ML-HSEsol gives Ag24Sb7AsS32 (Cm, #8) a predicted band gap with SOC of 1.27 eV.
ML-HSE06 gives Ti3Ba2O8 (Cmmm, #65) a predicted band gap with SOC of 3.16 eV.
ML-r²SCAN+rVV10 gives PtIrSe4 (C2/m) a predicted band gap with SOC of 0.00 eV.
ML-HSE06 gives Cs2Hf(SbO4)2 (I41/amd) a predicted band gap with SOC of 4.10 eV.
ML-r²SCAN+U gives KYMnWO6 (P21) a predicted band gap with SOC of 2.49 eV.
ML-HSE06 predicts that Sc2Lu6Se9O3 (I422, #97) has a predicted band gap with SOC of 2.17 eV.
ML-r2SCAN gives Ti10CoBi6 (P-31m) a predicted band gap with SOC of 0.00 eV.
ML-r2SCAN predicts that Zn2Pt3Sc2 (C2/m, #12) has a predicted band gap with SOC of 0.00 eV.